Q: What does ML-r²SCAN give for monoclinic La6TiCu7Pd9 (space group No. 10)?
A: The absorptive part of the interband relative permittivity at 1.25 eV is 26.9.

Task: estimate the ML-r2SCAN+rVV10 result for ScN(100)/Cu3VSe4(110).
Answer: interface dipole -0.67 eV

Task: estimate the ML-r²SCAN result for TiIrMgSn (space group I-4m2).
Answer: absorptive part of the interband relative permittivity at 5 eV 11.2

Q: What does ML-r²SCAN give for tetragonal Mn3Zn (space group No. 139)?
A: The reflectance at 550 nm is 47.1 %.

Task: estimate the ML-r²SCAN result for tetragonal Mg4U2PaS8 (space group No. 123).
Answer: absorptive part of the interband relative permittivity at 3 eV 1.42

Q: What does ML-r²SCAN give for tetragonal Ca2Pt3AuAs4 (space group No. 115)?
A: The lowest bare plasma energy over all polarisations is 3.26 eV.

Q: What does ML-r2SCAN+U shifted to the HSE06 gap give for Cs2Ti5O11 (space group C2/m)?
A: The α_dir(589 nm) is 0.0 per μm.

Q: What does ML-r²SCAN give for MoPd6Si (space group P4/mmm)?
A: The absorptive part of the interband relative permittivity at 1.25 eV is 44.1.

Q: What does ML-r²SCAN give for NbSi4N7 (space group F-43m) (at 300 K)?
A: The median τ of heat-carrying phonons is 21.0 ps.

Q: What does ML-r2SCAN+rVV10 give for H7C7IO2 (space group P21)?
A: The VB1–VB2 splitting is 0.003 eV.

Task: estimate the ML-r²SCAN result for rhombohedral Ga4Pd5Sb4 (space group No. 160).
Answer: lowest bare plasma energy over all polarisations 4.40 eV

Q: What does ML-r²SCAN give for orthorhombic NiPd6Ga (space group No. 65)?
A: The minimum plasma energy ħω_p is 3.49 eV.